Output of a DFT surrogate (not simulated directly).

We ran ML-r²SCAN and r²SCAN+rVV10 on cubic PbRhTa (space group F$\bar{4}$3m) and found that its electronic permittivity is 19.8.
We ran ML-DFT-HSE06 on Ba3In2Te6As2Se3 (space group C2/c) and found that its electronic permittivity is 8.1.
We ran ML-DFT-r2SCAN on monoclinic HfKLiO$_3$ (space group P2$_1$) and found that its electronic permittivity by r2SCAN is 3.25.
When orthorhombic Be$_2$O$_3$Zn (space group Cmc2$_1$) is calculated with ML-DFT-r2SCAN, the electronic permittivity by r2SCAN is 3.34.
When rhombohedral CeCs$_2$O$_{12}$W$_3$ (space group R$\bar{3}$m) is calculated with ML-DFT-r2SCAN, the electronic permittivity is 5.05.
We ran ML-r²SCAN and r²SCAN+rVV10 on monoclinic cesium tetrabromoaluminate (space group P2/c) and found that its electronic permittivity is 2.75.
We ran ML-DFT-HSE06 on orthorhombic Cl$_3$FPdRb$_2$ (space group Amm2) and found that its electronic permittivity is 2.57.
We ran ML-DFT-HSE06 on monoclinic O$_8$P$_2$SiSn (space group P2$_1$) and found that its electronic permittivity is 2.88.
When monoclinic Ge$_2$Ho$_6$Se$_{17}$Si$_2$ (space group P2/c) is calculated with ML-DFT-HSE06, the electronic permittivity is 7.38.
We ran ML-r²SCAN+U on monoclinic Cd$_2$CuO$_3$ (space group P2$_1$/c) and found that its electronic permittivity is 6.13.
When ZnCo3F8 (space group C222) is calculated with ML-r²SCAN+U and PBEsol+U, the electronic permittivity is 2.45.
When monoclinic FeI$_4$K$_2$ (space group P2$_1$) is calculated with ML-r²SCAN+U+rVV10 and HSE06, the electronic permittivity is 3.25.
We ran ML-DFT-r2SCAN on K2Ge2WI6O22 (space group C2/m) and found that its electronic permittivity by r2SCAN is 3.86.
We ran ML-DFT-r2SCAN on triclinic Be$_3$CdGe$_4$Li$_8$S$_{16}$ (space group P$\bar{1}$) and found that its electronic permittivity by r2SCAN is 4.57.
When orthorhombic CaO$_3$Sn$_2$ (space group Pcca) is calculated with ML-DFT-HSE06, the electronic permittivity is 4.57.
We ran ML-DFT-r2SCAN on tetragonal GeMgRb$_2$Se$_2$Te$_2$ (space group P$\bar{4}$2$_1$m) and found that its electronic permittivity by r2SCAN is 5.13.
We ran ML-DFT-HSE06 on monoclinic Al$_2$CaMgN$_6$Si$_2$ (space group Pc) and found that its electronic permittivity is 4.15.
When orthorhombic AsCdGaS (space group Pca2$_1$) is calculated with ML-r²SCAN and r²SCAN+rVV10, the electronic permittivity is 7.97.
When triclinic Zn(SH)$_2$·H$_2$S (space group P1) is calculated with ML-DFT-r2SCAN, the electronic permittivity by r2SCAN is 3.49.
When triclinic Co$_2$NbO$_6$ (space group P1) is calculated with ML-DFT-HSE06, the electronic permittivity is 6.92.
We ran ML-r²SCAN+U and HSE06 on monoclinic O$_8$Pb$_2$PdSr$_2$Te (space group Cm) and found that its electronic permittivity is 4.66.
When Sr3Ho2Co2PtO10 (space group C2/m) is calculated with ML-DFT-HSE06, the electronic permittivity is 4.34.
When monoclinic Br$_{10}$Hg$_2$I$_3$Tl$_5$Zn$_2$ (space group P2/c) is calculated with ML-DFT-HSE06, the electronic permittivity is 4.38.
When monoclinic BaCaMgO$_6$W (space group Pc) is calculated with ML-r²SCAN+U and HSE06, the electronic permittivity is 3.98.
When Ca2Sb2O5 (space group Pnma) is calculated with ML-DFT-r2SCAN, the electronic permittivity by r2SCAN is 4.12.
When triclinic Ga$_2$MgSe$_2$Te$_2$ (space group P1) is calculated with ML-DFT-HSE06, the electronic permittivity is 6.64.
When monoclinic Bi$_6$ILi$_2$O$_{18}$Sm$_3$ (space group P2$_1$) is calculated with ML-DFT-r2SCAN, the electronic permittivity is 5.01.
When tetragonal CsF$_3$O$_3$Rb$_2$TlV (space group I4mm) is calculated with ML-DFT-r2SCAN, the electronic permittivity by r2SCAN is 2.98.
When GdNpCl6 (space group C2) is calculated with ML-DFT-r2SCAN, the electronic permittivity is 3.19.
We ran ML-DFT-r2SCAN on cubic MgNd$_2$O$_4$ (space group Fd$\bar{3}$m) and found that its electronic permittivity by r2SCAN is 3.77.
When hexagonal yttrium fluoride (space group P6$_3$cm) is calculated with ML-DFT-HSE06, the electronic permittivity is 2.41.
When orthorhombic AuLaTe$_2$ (space group Pnnm) is calculated with ML-DFT-HSE06, the electronic permittivity is 11.1.